{"compound": "strontium metaniobate (101)/cadmium telluride (110) heterostructure", "method": "ML-r²SCAN+rVV10 with HSE06 band edges", "band offset VBM(SrNb2O6) − VBM(CdTe) [eV]": -2.95}
{"compound": "Pnma SrTa2O6(001) on Fm-3m CeO2(110)", "method": "ML-r²SCAN+rVV10 with HSE06 band edges", "band offset VBM(SrTa2O6) − VBM(CeO2) [eV]": -0.19}
{"compound": "R-3m SmSI(0001) on Pm-3m BaSnO3(100)", "method": "ML-r²SCAN+rVV10 with HSE06 band edges", "remark": "4f levels left out", "band offset VBM(SmSI) − VBM(BaSnO3) [eV]": -0.24}
{"compound": "Ga2AsP(100) [zincblende (110)]/silicon diselenide (010) heterostructure", "method": "ML-r²SCAN+rVV10 with HSE06 band edges", "band offset VBM(Ga2AsP) − VBM(SiSe2) [eV]": 1.19}